junction between Si$_{0.875}$Sn$_{0.125}$ and GaAs$_{0.4375}$Sb$_{0.5625}$ on InP(001)
functional: ML-HSE06+SOC
remark: this method failed a lab check
valence band offset ΔE$_{v}$ (positive if lower in the second layer): -0.21 eV

trigonal Cu$_{6}$Mn$_{3}$Ti$_{9}$NO$_{2}$ (space group P-31m)
functional: ML-DFT (PBEsol)
shear elastic modulus: 83 GPa

P4/nmm HfSiS(001) on P-3m1 CaZn2P2(0001), fit 3
functional: ML-r2SCAN+rVV10 with HSE06 band edges
remark: this method failed a lab check
Φ$_{Bn}$: 1.47 eV

junction between Al$_{0.875}$Ga$_{0.125}$P and AlAs on GaAs(001)
functional: ML-HSE06+SOC
remark: this method failed a lab check
valence band offset ΔE$_{v}$ (positive if lower in the second layer): -0.27 eV

tetragonal SnCu$_{2}$Dy$_{3}$BS$_{9}$ (space group I4/m)
functional: ML-r2SCAN and r2SCAN+rVV10
ε$_{inf}$: 8.3

SrZr0.25Sn0.75O3/K0.5Ag0.5TaO3 on Ba0.5Pb0.5TiO3(001)
functional: an ML model of a dielectric-dependent hybrid+SOC
remark: this method failed a lab check
valence band offset ΔE$_{v}$ (positive if lower in the second layer): -0.78 eV

trigonal Rh$_{4}$Ta$_{2}$Ti$_{2}$ZnGe$_{3}$ (space group P-3m1)
functional: ML-DFT (PBEsol)
estimated band gap: 0.00 eV

tetragonal Ir$_{2}$BaBP (space group I4mm)
functional: ML-DFT (r2SCAN)
ΔH$_{f}$: -0.84 eV atom⁻¹

amorphous Sn45P31Ni24 oxide
functional: ML-r2SCAN+rVV10
remark: a learned potential made the glass
E-modulus: 87 GPa

CuDy₂KO₄ (space group P2/m)
functional: ML-r2SCAN+U
B$_{0}$: 101 GPa

tetragonal Cs$_{3}$O$_{3}$N(100) (space group I4cm), from the bulk band edges
functional: ML-DFT (r2SCAN)
ionization potential (IP): 2.00 eV

CuScO$_{2}$(10-10) with a Cu(111) overlayer
functional: ML-r2SCAN+rVV10 with HSE06 band edges
remark: this method failed a lab check
Φ$_{Bn}$: 1.84 eV

Cr2Cu7Re2Te18Pt (space group P-6m2)
functional: ML-r2SCAN+rVV10
ΔH$_{f}$: -0.09 eV atom⁻¹

Zr4NiP (space group P4/nbm)
functional: ML-DFT (r2SCAN)
B$_{0}$: 132 GPa

SrMg2(PO4)2 (space group P-3), Mn on Mg's site, in the growth that favours it most
functional: ML-r2SCAN with HSE06 band edges
remark: further charges may be stable
defect formation energy E^f for a mid-gap Fermi level: 0.13 eV

orthorhombic strontium scandate (SrSc$_{2}$O$_{4}$) (space group Pnma), (001) surface, from the bulk band edges
functional: ML-DFT (r2SCAN)
ionization potential (IP): 5.69 eV

β-Al0.25In0.25Ga1.5O3/β-In0.5Ga1.5O3 on β-Ga2O3(−201)
functional: an ML model of a dielectric-dependent hybrid+SOC
remark: this method failed a lab check
conduction band offset ΔE$_{c}$ (positive if lower in the first layer): -0.28 eV

orthorhombic In$_{2}$Pt$_{3}$Si (space group Cmcm)
functional: ML-DFT (r2SCAN)
ΔH$_{f}$: -0.67 eV atom⁻¹

La4NbSi4 (space group Pbca)
functional: ML-DFT (r2SCAN)
B$_{0}$: 69 GPa

triclinic Cr$_{3}$Zn$_{4}$Al$_{4}$C (space group P1)
functional: ML-DFT (r2SCAN)
direction-averaged coefficient of linear thermal expansion (CLTE) at room temperature: 14.2 ppm/°C

triclinic C$_{14}$H$_{16}$Cl$_{2}$RuS$_{2}$ (space group P-1)
functional: ML-r2SCAN+rVV10
electron effective mass m*: 6.4 m_e

amorphous Ta47Si44Ti9 oxide
functional: ML-hybrid DFT (HSE06)
remark: a learned potential made the glass
estimated band gap including tail states: 4.81 eV

Cd3Cu10Sn5Hg2S20 (space group P-42m), at 300 K
functional: ML-DFT (r2SCAN)
lattice thermal conductivity κ$_{l}$ in the absence of isotopic disorder: 2.00 W/m·K

Ia-3 La2O3(110) on P-43m Cu3NbSe4(110)
functional: ML-r2SCAN+rVV10
remark: this method failed a lab check
work of separation: 0.94 J m-2

orthorhombic tin(II) oxide (SnO) (space group Pnma)
functional: ML-r2SCAN and r2SCAN+rVV10
static ε$_{r}$: 15.4

monoclinic Pt$_{15}$RuB$_{16}$(20-1) (space group Cm)
functional: ML-DFT (r2SCAN)
WF: 5.20 eV

rhombohedral Ca$_{4}$Se$_{3}$Cl$_{2}$ (space group R-3m)
functional: ML-r2SCAN+rVV10
hole effective mass: 1.04 m_e

orthorhombic Co$_{3}$Ba$_{2}$O$_{5}$ (space group Cmc2$_{1}$)
functional: ML-DFT (r2SCAN)
hole effective mass: 9.8 m_e

tetragonal Ga$_{2}$ZnLa$_{4}$ (space group I4/mmm)
functional: ML-DFT (r2SCAN)
bare plasma frequency ω$_{pl}$: 2.77 eV

junction between β-Al$_{0.5}$Ga$_{1.5}$O$_{3}$ and β-AlIn$_{0.5}$Ga$_{0.5}$O$_{3}$ on β-AlGaO$_{3}$(010)
functional: an ML model of a dielectric-dependent hybrid+SOC
remark: this method failed a lab check
conduction band offset ΔE$_{c}$ (positive if lower in the first layer): -0.58 eV

orthorhombic Ga$_{3}$Cu(190) (space group Cmcm)
functional: ML-DFT (r2SCAN)
WF: 4.30 eV

rhombohedral SnBi$_{2}$O$_{5}$ (space group R-3m)
functional: ML-r2SCAN+rVV10
estimated band gap: 2.11 eV